Machine-learning estimates, not calculations

[surrogate r2SCAN+rVV10] BaNb₇O₉ (001) grown on BiCuS₂ (001) (remark: this method failed a lab check: work of separation): work of separation = 0.98 J/m²
[surrogate r2SCAN+rVV10] Hf₅Al₃N (101̄0) grown on Li₂AgSb (110) (remark: this method failed a lab check: work of separation): work of separation = 1.98 J/m²
[surrogate r2SCAN+rVV10] InSe (0001) (P6₃/mmc) grown on Cs₂P₃ (001): work of separation = 0.22 J/m²
[surrogate r2SCAN+rVV10] Cmcm CaAg(001) on Cmcm TiSi2(001): work of separation = 1.69 J/m²